Machine-learning estimates, not calculations

[ML-estimated HSE] beta-SiC, pair made of I replacing Si and a C vacancy (remark: shallow levels aren't counted): transition level above valence band (0/-1) = 2.16 eV
[estimated HSE] monoclinic HfO₂ in P2₁/c, pair made of Mn at an interstitial site and the O self-interstitial (remark: shallow levels aren't counted): transition level above valence band (+2/+1) = 2.29 eV
[surrogate HSE] beta-Ga₂O₃, pair made of C replacing O and Na replacing Ga (remark: shallow levels aren't counted): transition level above valence band (+4/+2) = 2.31 eV